ML-r2SCAN+rVV10 with HSE06 band edges predicts that the HfSiS–1L-phosphorene interface (remark: this method failed a lab check) has an electron barrier height of 0.8 eV.
ML-r2SCAN+rVV10 with HSE06 band edges gives the ZrN(100)–1L-GaTe interface (remark: this method failed a lab check) an electron barrier height of 0.3 eV.
ML-r2SCAN+rVV10 with HSE06 band edges predicts that the Rh(100)–1L-Bi2Te3 interface (remark: this method failed a lab check) has an electron barrier height of -0.5 eV.
ML-r2SCAN+rVV10 with HSE06 band edges predicts that monolayer BiOI on Sn(100) (remark: this method failed a lab check) has an electron barrier height of -0.3 eV.
ML-r2SCAN+rVV10 with HSE06 band edges predicts that the Re(0001)–1L-SnS2 interface (remark: this method failed a lab check) has an electron barrier height of 0.8 eV.
ML-r2SCAN+rVV10 with HSE06 band edges predicts that the Pd(110)–1L-BiOBr interface (remark: this method failed a lab check) has an electron barrier height of -0.2 eV.
ML-r2SCAN+rVV10 with HSE06 band edges gives the CoSi2(111)–1L-Sb2Te3 interface (remark: this method failed a lab check) an electron barrier height of 0.0 eV.
ML-r2SCAN+rVV10 with HSE06 band edges gives the Mo(100)–1L-WSi2N4 interface (remark: this method failed a lab check) an electron barrier height of 0.3 eV.
ML-r2SCAN+rVV10 with HSE06 band edges predicts that monolayer Bi2Te3 on NiAl(110) (remark: this method failed a lab check) has an electron barrier height of -0.7 eV.
ML-r2SCAN+rVV10 with HSE06 band edges gives the Ir(100)–1L-Bi2Te3 interface (remark: this method failed a lab check) an electron barrier height of -0.5 eV.
ML-r2SCAN+rVV10 with HSE06 band edges predicts that the Sn(101)–1L-WSSe (Se side down) interface (remark: this method failed a lab check) has an electron barrier height of 1.1 eV.
ML-r2SCAN+rVV10 with HSE06 band edges gives the Ag(111)–1L-antimonene interface (remark: this method failed a lab check) an electron barrier height of 0.6 eV.
ML-r2SCAN+rVV10 with HSE06 band edges gives monolayer Bi2Te3 on PtTe (remark: this method failed a lab check) an electron barrier height of -0.3 eV.
ML-r2SCAN+rVV10 with HSE06 band edges predicts that the ZrSiS–1L-Bi2Te3 interface (remark: this method failed a lab check) has an electron barrier height of -0.3 eV.
ML-r2SCAN+rVV10 with HSE06 band edges predicts that monolayer BiOI on TiS2 (remark: this method failed a lab check) has an electron barrier height of 1.1 eV.
ML-r2SCAN+rVV10 with HSE06 band edges gives the Ir(111)–1L-α-In2Se3 (octahedral In down) interface (remark: this method failed a lab check) an electron barrier height of -0.3 eV.
ML-r2SCAN+rVV10 with HSE06 band edges gives monolayer MoSSe (S side down) on V(100) (remark: this method failed a lab check) an electron barrier height of 1.1 eV.
ML-r2SCAN+rVV10 with HSE06 band edges predicts that the Zn(0001)–1L-InSe interface (remark: this method failed a lab check) has an electron barrier height of 0.2 eV.
ML-r2SCAN+rVV10 with HSE06 band edges gives the 1T-TaSe2–1L-GaTe interface (remark: this method failed a lab check) an electron barrier height of 1.3 eV.
ML-r2SCAN+rVV10 with HSE06 band edges gives the Pb(111)–1L-MoTe2 interface (remark: this method failed a lab check) an electron barrier height of 0.4 eV.
ML-r2SCAN+rVV10 with HSE06 band edges predicts that monolayer arsenene on ZrSiS (remark: this method failed a lab check) has an electron barrier height of 1.3 eV.
ML-r2SCAN+rVV10 with HSE06 band edges gives the CuZn(110)–1L-PdSe2 interface (remark: this method failed a lab check) an electron barrier height of 0.9 eV.
ML-r2SCAN+rVV10 with HSE06 band edges gives the Ni(111)–1L-WSe2 interface (remark: this method failed a lab check) an electron barrier height of 0.8 eV.
ML-r2SCAN+rVV10 with HSE06 band edges predicts that the Pd(100)–1L-antimonene interface (remark: this method failed a lab check) has an electron barrier height of 1.0 eV.